Learned estimates of DFT results for real and hypothetical materials (not first-principles results)

Q: What does ML-r2SCAN give for a neutral N vacancy defect in Y4NbN5 (space group I4/mmm) (at the N-rich extreme)?
A: The defect formation enthalpy ΔH_f is 3.21 eV.

Q: What does ML-r2SCAN give for a LaPt5/c-BN(001) Schottky contact?
A: The interfacial energy is 3.66 J/m².

Task: estimate the ML-HSE06 result for a (021)-oriented surface of germanium disulfide (GeS2) (space group Pnnm) (from the bulk band edges).
Answer: E_vac − E_VBM 6.82 eV

Q: What does ML-r2SCAN+rVV10 give for ordered HgSe0.5S0.5 (space group P2_13) (temp. 300 K)?
A: The lattice thermal conductivity κ_l in the absence of isotopic disorder is 0.38 W/m-K.